Estimates from a network trained on simulations for real and hypothetical materials:

- hexagonal Cu5 Ge1 Mg5 (space group P-6m2): ML-r2SCAN estimated E_g (with SOC) 0.00 eV
- hexagonal Cu2 P1 Sb1 Sr2 (space group P-6m2): ML-r2SCAN estimated E_g (with SOC) 0.00 eV
- monoclinic C1 K1 O3 Rb1 (space group C2/c): ML-HSE06 estimated E_g (with SOC) 5.53 eV
- triclinic K2 O8 Ra2 Sb2 Si1 (space group P-1): ML-HSE06 estimated E_g (with SOC) 4.16 eV
- In2GaSb2AsS12 (space group P21/m): ML-HSE06 estimated E_g (with SOC) 1.48 eV
- Rb2VO2(PO4) (space group C2/m): ML-HSE06 estimated E_g (with SOC) 4.92 eV
- orthorhombic Ga1 N3 Si1 Zn1 (space group Pna21): ML-HSE06 estimated E_g (with SOC) 4.34 eV
- monoclinic Se6 Ti1 V2 (space group C2/m): ML-r2SCAN+rVV10 estimated E_g (with SOC) 0.00 eV
- orthorhombic C7H3NO4Cd (space group Pna21): ML-HSE06 estimated E_g (with SOC) 4.22 eV
- Hg2FeO2 (space group C2): ML-HSE06 estimated E_g (with SOC) 1.13 eV
- SrCu3Sb3Te7 (space group Pm-3m): ML-r2SCAN+rVV10 estimated E_g (with SOC) 0.00 eV
- DyPtGe (space group P63/mmc): ML-r2SCAN (remark: 4f levels left out) estimated E_g (with SOC) 0.00 eV
- cubic Ba1 Cd12 Mg3 S16 (space group I-43m): ML-HSEsol estimated E_g (with SOC) 2.45 eV
- monoclinic Au1 K5 O4 (space group C2/m): ML-r2SCAN estimated E_g (with SOC) 2.03 eV
- monoclinic S6 Si2 Sn1 (space group C2/c): ML-GW (G0W0 from r2SCAN) estimated E_g (with SOC) 3.32 eV
- triclinic Cs1 P2 Pb2 Pd1 Rb1 (space group P1): ML-r2SCAN+rVV10 estimated E_g (with SOC) 0.35 eV